Estimated by a model fitted to DFT

[ML-r2SCAN+rVV10] actinium dihydride (111) [Fm-3m]/palladium monosilicide (011) [Pnma]: interface separation energy = 2 J/m2
[ML-r2SCAN+rVV10] tantalum(110)–hafnium monosilicide (210) interface (remark: this method has passed no lab check, and failed one on pairs that react): work of interfacial separation per unit area = 4 J/m2
[ML-r2SCAN+rVV10] lanthanum dihydride (111) [Fm-3m]/LaZn5(10-10) [P6/mmm]: interface separation energy = 1.6 J/m2
[ML-r2SCAN+rVV10] HoRh(100) [Pm-3m]/HfRu(100) [Pm-3m]: interface separation energy = 5.1 J/m2
[ML-r2SCAN+rVV10] R-3m Y2C(10-14) on Cmc21 K2S3(110) (remark: this method failed a lab check: work of separation): interface separation energy = 2.5 J/m2
[ML-r2SCAN+rVV10] SrHg(100) [Pm-3m]/titanium(0001) [P6_3/mmc]: interface separation energy = 2.5 J/m2
[ML-r2SCAN+rVV10] cobalt disilicide (111) [Fm-3m]/rubidium calcium fluoride (100) [Pm-3m] (remark: this method failed a lab check: work of separation): interface separation energy = 0.7 J/m2
[ML-r2SCAN+rVV10] SrTl(111) [Pm-3m]/Ni3Ge(110) [Pm-3m]: interface separation energy = 2.5 J/m2
[ML-r2SCAN+rVV10] I4/mcm V5Si3(100) on I-42d SiO2(001) (remark: this method failed a lab check: work of separation): interface separation energy = 3.2 J/m2
[ML-r2SCAN+rVV10] vanadium dihydride (110) [Fm-3m]/silica(01-11) [P3_221] (remark: this method failed a lab check: work of separation): interface separation energy = 1.6 J/m2
[ML-r2SCAN+rVV10] YPo(100) [Fm-3m]/thulium oxysulfide (01-11) [P-3m1] (remark: this method failed a lab check: work of separation): interface separation energy = 1.3 J/m2
[ML-r2SCAN+rVV10] I4/mcm Ni2B(101) on P-3m1 PtSe2(0001): interface separation energy = 1.7 J/m2
[ML-r2SCAN+rVV10] Mg(0001) on B-ended MgB2(10−14) (aluminium diboride structure) (remark: this method has passed no lab check, and failed one on pairs that react): work of interfacial separation per unit area = 1.6 J/m2
[ML-r2SCAN+rVV10] platinum(100) [Fm-3m]/Ta2Ni(211) [I4/mcm]: interface separation energy = 6.7 J/m2
[ML-r2SCAN+rVV10] P63/mmc Be(10-11) on Fm-3m Al(100): interface separation energy = 2.4 J/m2
[ML-r2SCAN+rVV10] P212121 BaSiO3(001) on P63/mmc WSe2(0001): interface separation energy = 0.3 J/m2